Surrogate-model predictions for real and hypothetical materials

We ran ML-r²SCAN on a stack with a mixed oxide of cesium (75%) and magnesium (25%) between amorphous SiO<sub>2</sub> and amorphous HfO<sub>2</sub> (remark: a learned potential made the glass; this method failed a lab check; the HfO2 is largely crystalline) and found that its V<sub>th</sub> shift is -1.871 V.